Surrogate-model predictions

We ran ML-estimated r²SCAN+rVV10 on a tetragonal CoGa3(001)/trigonal Ag2F(01-11) stack and found that its W_sep is 1.86 J m-2. We ran ML-estimated r²SCAN+rVV10 on a tetragonal Mo5Si3(101)/fcc Pd(111) stack and found that its W_sep is 4.68 J m-2. We ran ML-estimated r²SCAN+rVV10 on an antifluorite Ir2P(111)/orthorhombic Ta3N5(001) stack (remark: this method failed a lab check: work of separation) and found that its W_sep is 2.18 J m-2. When a cubic ZnSe(111)A/orthorhombic BaH2(001) stack is calculated with ML-estimated r²SCAN+rVV10, the W_sep is 1.09 J m-2. When a tetragonal NbAs(001)/cubic V3Sn(100) stack is calculated with ML-estimated r²SCAN+rVV10, the W_sep is 4.86 J m-2. We ran ML-estimated r²SCAN+rVV10 on a tetragonal LaOCl(001)/tetragonal BaWO4(001) stack and found that its W_sep is 0.7 J m-2. When CoSi2(111) with a Cd(0001) overlayer is calculated with ML-estimated r²SCAN+rVV10 (remark: this method has passed no lab check, and failed one on pairs that react), the W_sep is 1.77 J m-2. We ran ML-estimated r²SCAN+rVV10 on Al(001) on CeO2(111) (fluorite structure) (remark: this method failed a lab check: a work of adhesion's change between two substrates) and found that its W_sep is 1.82 J m-2. We ran ML-estimated r²SCAN+rVV10 on a cubic TaN(100)/cubic Co2MnSi(110) stack and found that its W_sep is 3.07 J m-2. When a monoclinic TaAs2(10-1)/rhombohedral KErTe2(10-11) stack is calculated with ML-estimated r²SCAN+rVV10 (remark: this method failed a lab check: work of separation), the W_sep is 0.43 J m-2. When a hcp Tl(10-11)/hexagonal Mg(10-10) stack is calculated with ML-estimated r²SCAN+rVV10, the W_sep is 1.1 J m-2. When Fm-3m Pt(110) on Fm-3m Rb2S(111) is calculated with ML-estimated r²SCAN+rVV10 (remark: this method failed a lab check: work of separation), the W_sep is 0.94 J m-2.